Approximate values from a learned model for materials that may not exist (not calculations):

Compound, Symmetry, System, Method, Result
ordered Cs2.5K2.5TaO5, "P4/nmm, No. 129", -, ML-r2SCAN, valence-band separation Ev1 − Ev2 0.000 eV
MgMnZn6, "Pmm2, No. 25", -, ML-r2SCAN, logarithmic derivative of the magnetic moment with respect to volume 0.51
NRh, "P4/mmm, No. 123", "neutral V_Rh center, Rh-rich growth conditions", ML-r2SCAN, defect formation energy without geometry optimisation 2.11 eV
Sr2Pt2In, C2/c, -, ML-r2SCAN, average interband ε₂ between 800 and 2500 nm 34.4
BaLaN2, Pmn21, -, ML-r2SCAN, ρ0λ product 51.4 ×10⁻¹⁶ Ω m²
AuCs2N6, "C2/m, No. 12", -, ML-r2SCAN, formation enthalpy with spin-orbit coupling -0.07 eV/atom
La2Pt4AlGe3, P-4m2, -, ML-r2SCAN, K/G 3.92
Al6Cl24H3LaSr3, "R-3m, No. 166", -, ML-r²SCAN+rVV10, phonon band centre 263 1/cm
BaF22Te2Xe5, "Fmmm, No. 69", -, ML-r2SCAN, zone-center wavenumber νLO of the highest longitudinal mode 659 1/cm
MgNiO3, "R-3, No. 148", -, ML-r²SCAN+U, phonon free energy at 50 K 81.6 meV atom⁻¹
Gd3O7W, "P212121, No. 19", -, ML-r²SCAN+U, largest local spin moment inside an integration sphere 6.94 μB
Mn2O6Ti, "P-31m, No. 162", -, ML-r²SCAN+U, atomic volume 9.36 Å³/atom
In4Cu17Ag27Pd2, P2/c, -, ML-r2SCAN, average interband ε₂ between 800 and 2500 nm 34.6
Cd3CeCl4I5, "P-3, No. 147", -, ML-r2SCAN, estimated minimum vertical gap between the valence and conduction bands 1.42 eV
N6Se2W, "Pa-3, No. 205", -, ML-r²SCAN+rVV10, atomic volume 17.1 Å³/atom
Cs6Ba2HfSnS11, P2/m, at 300 K, ML-r²SCAN+rVV10, percent of heat-carrying phonon scattering due to four-phonon processes 13.5